| crystal | symmetry | functional | absorptive part of the interband relative permittivity at 1.25 eV |
|---|---|---|---|
| Rh12SiSe3 | P4/mmm | ML-DFT-r2SCAN | 47.1 |
| LaIr3Ga2 | P6/mmm | ML-DFT-r2SCAN | 27.0 |